ML-r2SCAN predicts that Ca8Pt2Rh3 (space group Cmmm) has an imaginary part of the interband dielectric function at 1 eV of 31.5.
ML-r2SCAN gives Ce3CuTe (space group Pnma) an imaginary part of the interband dielectric function at 1 eV of 35.3.
ML-r2SCAN gives YTl2Co2Rh10 (space group P63/mmc) an imaginary part of the interband dielectric function at 1 eV of 63.
ML-r2SCAN predicts that Ca2Cu3SbGe4 (space group P-4m2) has an imaginary part of the interband dielectric function at 1 eV of 23.8.
ML-r2SCAN predicts that VZnC (space group P-3) has an imaginary part of the interband dielectric function at 1 eV of 35.9.
ML-r²SCAN+rVV10 gives PbTe3 (space group Pnma) an imaginary part of the interband dielectric function at 1 eV of 14.5.
ML-r2SCAN gives AlNbIn14 (space group I4/mmm) an imaginary part of the interband dielectric function at 1 eV of 83.
ML-r2SCAN predicts that Sr3Al2SnSi (space group Imm2) has an imaginary part of the interband dielectric function at 1 eV of 8.1.